Properties predicted by machine learning (not calculations).

We ran ML-r²SCAN on TcCo2Pd4 (P4/mmm) and found that its bulk elastic modulus is 191 GPa. We ran ML-r²SCAN+rVV10 on CdLu₄O₁₂H₉ (P1) and found that its bulk elastic modulus is 90 GPa. We ran ML-r²SCAN on CeRbSe₂ (R3̄m) and found that its bulk elastic modulus is 33.6 GPa. When RhHfSb (P6₃mc) is calculated with ML-r²SCAN, the bulk elastic modulus is 153 GPa. When GaSm₂NdCs₂S₇ (P1) is calculated with ML-r²SCAN, the bulk elastic modulus is 32.3 GPa. We ran ML-r²SCAN+rVV10 on BiTbCaSrO₆ (P2₁) and found that its bulk elastic modulus is 135 GPa. When Sn₂Mn₂Ti₇N₈ (P3̄m1) is calculated with ML-r²SCAN, the bulk elastic modulus is 171 GPa. When TaBAsPO₈ (P1̄) is calculated with ML-r²SCAN, the bulk elastic modulus is 39.6 GPa. When SnSrTe₂ (P2₁/c) is calculated with ML-r²SCAN+rVV10, the bulk elastic modulus is 27.2 GPa. We ran ML-r²SCAN on IrAc₄CSeI (P3m1) and found that its bulk elastic modulus is 50.4 GPa. We ran ML-r²SCAN on Ni2Rh5Al (Pbam) and found that its bulk elastic modulus is 231 GPa. When Sn₃HfSr₂₄O₃₂ (Pm3̄m) is calculated with ML-r²SCAN, the bulk elastic modulus is 94 GPa.